Values estimated by a neural network for real and hypothetical materials

ML-r2SCAN meta-GGA predicts that largely disordered BaTi deposited on Al2O3 (remark: a learned potential made the glass; this method failed a lab check) has a WF_eff of 3.12 eV. ML-r2SCAN meta-GGA predicts that IrMg deposited on ZrO2 (remark: a learned potential made the glass; this method failed a lab check) has a WF_eff of 3.65 eV. ML-r2SCAN meta-GGA predicts that largely disordered Ti3Tl on amorphous HfO2 (remark: a learned potential made the glass; this method failed a lab check) has a WF_eff of 3.66 eV. ML-r2SCAN meta-GGA gives crystalline HfZrN2 deposited on ZrO2 (remark: a learned potential made the glass; this method failed a lab check) a WF_eff of 3.63 eV.